Machine-learning estimates, not calculations

I4/mcm W2B(001) on Im-3m Fe(110) / surrogate r2SCAN+rVV10 / work of separation: 5.72 J/m²
cubic RuAl(110)/cubic SrCl2(111) interface / surrogate r2SCAN+rVV10 (remark: this method failed a lab check: work of separation) / work of separation: 0.6 J/m²
P63/mmc PdTe(0001) on Pnnm Ti2Se(100) / surrogate r2SCAN+rVV10 / work of separation: 3.29 J/m²
hexagonal Ru(10-10)/rhombohedral RbLaS2(10-11) interface / surrogate r2SCAN+rVV10 (remark: this method failed a lab check: work of separation) / work of separation: 1.6 J/m²
B2 ErMg(100)/hexagonal Ru7B3(0001) interface / surrogate r2SCAN+rVV10 / work of separation: 4.33 J/m²
P-421c Pd4S(001) on Fm-3m ZrB12(100) / surrogate r2SCAN+rVV10 / work of separation: 4.15 J/m²
L10 NbIr(101)/C15 YNi2(111) interface / surrogate r2SCAN+rVV10 / work of separation: 3.65 J/m²
orthorhombic Nb2B3(010)/wurtz-stannite Cu2ZnSiS4(110) interface / surrogate r2SCAN+rVV10 (remark: this method failed a lab check: work of separation) / work of separation: 2.02 J/m²
I-42d ZnSnP2(110) on R-3m SrCN2(01-12) / surrogate r2SCAN+rVV10 / work of separation: 0.96 J/m²
diamond-structured C(001)/Tl(0001) interface / surrogate r2SCAN+rVV10 (remark: this method failed its lab check) / work of separation: 1.15 J/m²
R-3m PdCoO2(01-15) on Pm-3m RuAl(110) / surrogate r2SCAN+rVV10 / work of separation: 3 J/m²
hexagonal Y5Ge3(0001)/trigonal Ti2O(10-10) interface / surrogate r2SCAN+rVV10 / work of separation: 2.97 J/m²